Estimated by a model fitted to DFT

cubic Sc₃InN(111) grown on L12 ScRh₃(111); ML-predicted r2SCAN+rVV10; separation work: 4.03 J/m²
tetragonal V₈N(100) grown on orthorhombic GdAlO₃(001); ML-predicted r2SCAN+rVV10 (remark: this method failed a lab check: work of separation); separation work: 2.72 J/m²
Fd-3m Ti2C(110) on Cmcm Fe3Al2Si4(010); ML-predicted r2SCAN+rVV10; separation work: 4.31 J/m²
orthorhombic TiGe₂(111) grown on cubic V₃Ge(100); ML-predicted r2SCAN+rVV10; separation work: 3.33 J/m²
tetragonal Pt₃Ge(211) grown on hexagonal Re(0001); ML-predicted r2SCAN+rVV10; separation work: 4.42 J/m²
cubic CoSi₂(110) grown on orthorhombic CaTiO₃(100); ML-predicted r2SCAN+rVV10 (remark: this method failed a lab check: work of separation); separation work: 1.86 J/m²
cubic AcH₂(111) grown on face-centered cubic Au(111); ML-predicted r2SCAN+rVV10; separation work: 2.34 J/m²
tetragonal BaNb₄O₆(100) grown on tetragonal Mo₂N(001); ML-predicted r2SCAN+rVV10; separation work: 4.68 J/m²
P6/mmm LaZn5(11-21) on I4/mcm Mo5Si3(100); ML-predicted r2SCAN+rVV10; separation work: 3.36 J/m²
cubic GeTe(100) grown on cubic GaSb(110); ML-predicted r2SCAN+rVV10; separation work: 0.6 J/m²
tetragonal CoPt(101) grown on cubic V₃Si(100); ML-predicted r2SCAN+rVV10; separation work: 4.67 J/m²
rhombohedral SrCN₂(112̄0) grown on orthorhombic BeSiN₂(010); ML-predicted r2SCAN+rVV10; separation work: 1.37 J/m²
Cu3Au-type VIr₃(110) grown on cubic KCl(110); ML-predicted r2SCAN+rVV10 (remark: this method failed a lab check: work of separation); separation work: 0.66 J/m²
tetragonal CuGaSe₂(103) grown on rhombohedral InF₃(011̄2); ML-predicted r2SCAN+rVV10; separation work: 0.81 J/m²
trigonal Sb₂Te(0001) grown on cubic PbSe(100); ML-predicted r2SCAN+rVV10 (remark: this method failed a lab check: work of separation); separation work: 0.32 J/m²
tetragonal Ca₂ZnN₂(110) grown on triclinic Te₃SeO₈(001); ML-predicted r2SCAN+rVV10; separation work: 0.83 J/m²
cubic TiN(100) grown on cubic GaSb(110); ML-predicted r2SCAN+rVV10 (remark: this method failed a lab check: work of separation); separation work: 0.73 J/m²
trigonal BaMg₂P₂(0001) grown on rhombohedral KNdS₂(0001); ML-predicted r2SCAN+rVV10; separation work: 0.37 J/m²
hexagonal Hf₃Al₃C₅(0001) grown on hexagonal La(0001); ML-predicted r2SCAN+rVV10; separation work: 2.45 J/m²
tetragonal Si₃Ge(110) [diamond structure (100)] grown on cubic SrTiO₃(100); ML-predicted r2SCAN+rVV10; separation work: 1.83 J/m²
orthorhombic CrB(021) grown on tetragonal HfH₂(101); ML-predicted r2SCAN+rVV10; separation work: 3.97 J/m²
α-Th(111) grown on orthorhombic Cu₃Ge(100); ML-predicted r2SCAN+rVV10; separation work: 2.73 J/m²
H-phase Ti₂AlN(0001) grown on monoclinic Ga₂Se₃(010); ML-predicted r2SCAN+rVV10 (remark: this method failed a lab check: work of separation); separation work: 2.77 J/m²
tetragonal V₃B₂(201) grown on orthorhombic Hf₃AlN(001); ML-predicted r2SCAN+rVV10; separation work: 3.98 J/m²